Machine-learning estimates, not calculations

1. P63/mmc MoSe2(0001) on Fm-3m Xe(111): estimated r²SCAN+rVV10 work of separation 0.16 J/m²
2. Cu3Au(111) on Si-ended La2SiO5(010) (X1 oxyorthosilicate structure): estimated r²SCAN+rVV10 (remark: this method failed a lab check: a work of adhesion's change between two substrates) work of separation 0.84 J/m²
3. rhombohedral LaCuO$_{3}$(11$\bar{2}$0)/perovskite GdScO$_{3}$(100): estimated r²SCAN+rVV10 (remark: this method failed a lab check: work of separation) work of separation 3.19 J/m²
4. cubic CoSi$_{2}$(110)/orthorhombic Ag$_{2}$O$_{3}$(110): estimated r²SCAN+rVV10 (remark: this method failed a lab check: work of separation) work of separation 4.91 J/m²
5. ZrSi2-type HfGe$_{2}$(010)/bcc W(100): estimated r²SCAN+rVV10 work of separation 4.26 J/m²
6. trigonal BaMg$_{2}$P$_{2}$(0001)/orthorhombic Rb$_{2}$Se$_{3}$(110): estimated r²SCAN+rVV10 work of separation 0.38 J/m²
7. rhombohedral AgScO$_{2}$(01$\bar{1}$2)/tetragonal TlInSe$_{2}$(110): estimated r²SCAN+rVV10 work of separation 0.75 J/m²
8. MoSi2-type TaNi$_{2}$(001)/rhombohedral Y$_{6}$WO$_{12}$(01$\bar{1}$2): estimated r²SCAN+rVV10 (remark: this method failed a lab check: work of separation) work of separation 1.65 J/m²
9. perovskite Ti$_{3}$AlC(100)/orthorhombic BiInO$_{3}$(010): estimated r²SCAN+rVV10 (remark: this method failed a lab check: work of separation) work of separation 3.25 J/m²
10. hexagonal Mo$_{2}$GaC(0001)/hexagonal K$_{3}$Bi(10$\bar{1}$0): estimated r²SCAN+rVV10 (remark: this method failed a lab check: work of separation) work of separation 1.28 J/m²
11. cubic BaMoO$_{3}$(100)/orthorhombic CoB(210): estimated r²SCAN+rVV10 work of separation 2.31 J/m²
12. interface between K(110) and FeB-structured TiB(101): estimated r²SCAN+rVV10 (remark: this method has passed no lab check, and failed one on pairs that react) work of separation 1.15 J/m²
13. bcc Cs(100)/trigonal Ti$_{3}$O(0001): estimated r²SCAN+rVV10 work of separation 0.82 J/m²
14. Fm-3m ScS(100) on F-43m InAs(110): estimated r²SCAN+rVV10 (remark: this method failed a lab check: work of separation) work of separation 0.74 J/m²
15. hexagonal CdSe(0001)B/trigonal Mg$_{4}$Ta$_{2}$O$_{9}$(0001): estimated r²SCAN+rVV10 work of separation 0.74 J/m²
16. orthorhombic Cu$_{2}$GeTe$_{3}$(010)/tetragonal CdGeAs$_{2}$(110): estimated r²SCAN+rVV10 (remark: this method failed a lab check: work of separation) work of separation 1.02 J/m²
17. orthorhombic V$_{3}$B$_{4}$(001)/cubic NbRuSb(110): estimated r²SCAN+rVV10 (remark: this method failed a lab check: work of separation) work of separation 3.83 J/m²
18. cubic LaSe(100)/orthorhombic Cu$_{2}$GeTe$_{3}$(010): estimated r²SCAN+rVV10 work of separation 1.03 J/m²
19. interface between Li(110) and rock salt-structured TiC(110): estimated r²SCAN+rVV10 (remark: this method has passed no lab check, and failed one on pairs that react) work of separation 2.57 J/m²
20. cubic LiBr(100)/trigonal CaI$_{2}$(0001): estimated r²SCAN+rVV10 work of separation 0.18 J/m²
21. cubic ScPd$_{3}$(111)/tetragonal InBi(001): estimated r²SCAN+rVV10 work of separation 1.77 J/m²
22. cubic V$_{3}$Ge(100)/cubic MgS(100): estimated r²SCAN+rVV10 (remark: this method failed a lab check: work of separation) work of separation 1.17 J/m²
23. bcc W(110)/tetragonal Dy$_{2}$O$_{2}$Te(101): estimated r²SCAN+rVV10 (remark: this method failed a lab check: work of separation) work of separation 1.7 J/m²
24. MoSi2-type TaNi$_{2}$(112)/hexagonal Mg(0001): estimated r²SCAN+rVV10 work of separation 2.92 J/m²
25. NaCl-type ThGe(100)/orthorhombic KCuO$_{2}$(010): estimated r²SCAN+rVV10 (remark: this method failed a lab check: work of separation) work of separation 1.86 J/m²
26. C15 HfMo$_{2}$(111)/fcc Rh(111): estimated r²SCAN+rVV10 work of separation 5.98 J/m²
27. cubic ZrIr$_{3}$(111)/rhombohedral MgPdF$_{6}$(01$\bar{1}$2): estimated r²SCAN+rVV10 (remark: this method failed a lab check: work of separation) work of separation 3.02 J/m²
28. C2/m Pt3Si(11-1) on Cmce P(010): estimated r²SCAN+rVV10 (remark: this method failed a lab check: work of separation) work of separation 1.61 J/m²
29. P63/mmc BN(0001) on I4/mmm Sr4As2O(101): estimated r²SCAN+rVV10 work of separation 0.4 J/m²
30. fcc Pd(111)/monoclinic As$_{2}$Te$_{3}$(100): estimated r²SCAN+rVV10 (remark: this method failed a lab check: work of separation) work of separation 2.14 J/m²
31. Immm Nb3B4(001) on R-3 Te4O9(0001): estimated r²SCAN+rVV10 (remark: this method failed a lab check: work of separation) work of separation 3.05 J/m²
32. fcc Al(111)/rhombohedral NaRhO$_{2}$(0001): estimated r²SCAN+rVV10 (remark: this method failed a lab check: work of separation) work of separation 0.71 J/m²